Machine-learning estimates, not calculations

- polar orthorhombic HfO2, single Be interstitial and substitutional Al on the Hf site side by side: ML-HSE06 (remark: shallow levels aren't counted) transition level above valence band (-1/-3) 5.74 eV
- zinc-blende GaP, oxygen at a phosphorus site beside bromine at a phosphorus site: surrogate HSE06 (remark: shallow levels aren't counted) transition level for +1/0 relative to the VBM 1.88 eV
- HfZrO4 in Pc, W on the Hf sublattice in the first coordination shell of B at a site normally held by Hf, an ordered alloy: surrogate HSE06 (remark: shallow levels aren't counted) energy of the +2/+1 transition above the valence band top 0.77 eV
- monoclinic ZrO2, complex of a La_Zr substitution and the Zr vacancy: surrogate HSE06 (remark: shallow levels aren't counted) 0/-1 charge-state transition energy above the VBM 1.17 eV
- wurtzite ZnO in P63mc, Be on Zn's site next to N on O's site: ML-HSE06 (remark: shallow levels aren't counted) +4/+3 level, VBM-referenced 0.07 eV
- MgO in Fm-3m, first-neighbour pair formed by a single C atom replacing O and Ga at a site normally held by Mg: surrogate HSE06 (remark: shallow levels aren't counted) thermodynamic +7/+5 level above the valence band 0.43 eV
- β-Ga2O3 in C2/m, nearest-neighbour configuration of substitutional Sc on the Ga site and the Mg-on-Ga substitution: estimated HSE06 (remark: shallow levels aren't counted) (0/-1) level measured from the valence band maximum 0.81 eV
- cubic Y2O3 in Ia-3, Ba atom occupying an Y site paired with a vacant Y site: surrogate HSE06 (remark: shallow levels aren't counted) thermodynamic -1/-2 level above the valence band 2.13 eV